To the reader: each result here is what a machine-learned model estimates the named functional would give, not a calculation or measurement. Some random noise has been added.

Note that the ML-predicted r2SCAN best-site segregation energy for a single B interstitial in the interfacial region of TaC (rock salt)/Si(001) (remark: an idealized interface) is -3.6 eV.
Estimated relaxed adhesion energy (work per area to split the interface, minimized over which surface keeps the impurity) for Pb(001) deposited over an amount of O equivalent to 0.78 ML on TiO2-ended SrTiO3(001) (cubic perovskite structure) (remark: not checked against measurements) (ML-predicted r2SCAN): 1.0 J/m2.
Result for interstitial W at the Si(001) face beneath a layer of LaZn (relaxed from COD 9008827) (remark: an idealized interface), ML-predicted r2SCAN level, energy of segregation (dopant at the optimal interface site minus dopant in the semiconductor): -1.8 eV.
Within ML-predicted r2SCAN, the work of separation (relaxed separated slabs minus the joined interface, per unit area, with the impurity on its preferred side) for Co(0001) on LaScO3(100) (orthorhombic perovskite structure) with a sheet density of 8.0e14 H atoms per cm² where the two meet (remark: not checked against measurements) comes to 0.9 J/m².
Checked the ML-predicted HSE06 pair binding energy for Hf substituting for Ge and Mo at an interstitial site side by side in Ge (Fd-3m) (remark: all defects neutral) and got 1.76 eV.
With ML-predicted HSE06, the neutral-pair binding energy (positive when the pair is more stable than its separate neutral parts) for a single C atom replacing Si next to B at an interstitial site in SiGe, ordered as zinc blende (the real alloy is random) is 2.5 eV.
The ML-predicted r2SCAN data give the relaxed separation work for a layer of Ni(001) on a substrate of Pd-ended delafossite-type PdCoO2(0001) with 2.1 O atoms per square nanometre sandwiched between them (remark: not checked against measurements) as 3.5 J/m².
If you need the pair binding energy (energy of the isolated neutral defects minus that of the neutral pair) for Nb at a site normally held by Sr and substitutional Sn on the Ti site in adjacent positions in the SrTiO3 lattice, ML-predicted HSE06 gives 0.16 eV.
Using ML-predicted HSE06, we find that the pairwise binding energy for the nearest-neighbour pair of Sn occupying one Ge site and one Al atom in an interstitial position in SiGe (F-43m) (remark: all defects neutral) is 0.5 eV.
Result for the first-neighbour pair formed by interstitial Ti and substitutional As on the Si site in silicon (remark: all defects neutral), ML-predicted HSE06 level, defect-pair binding energy: about 0.71 eV.
If ML-predicted r2SCAN is used for the Zn interstitial at the TaAl3 (relaxed from COD 4312726)/Si(001) interface (remark: an idealized interface), the resulting interfacial segregation energy is -0.9 eV.
Modelling the first-neighbour pair formed by one Pt atom in place of a host Si atom and substitutional Be on the Si site in silicon with ML-predicted HSE06, one finds that the defect binding energy (pair and separate parts all uncharged, positive means bound) is 0.6 eV.
For the HfRu (relaxed from COD 1538250)/Si(110) heterointerface hosting substitutional Al on the Si site (remark: an idealized interface), the segregation energy (best interface site versus semiconductor bulk, negative values favour pile-up) expected from ML-predicted r2SCAN is -1.16 eV.
In ML-predicted HSE06, the complex binding energy (sum of the two neutral formation energies minus that of the neutral pair) associated with a pair of adjacent defects in zinc-blende GaP comprising Ta occupying one Ga site and Ru at an interstitial site is 1.9 eV.
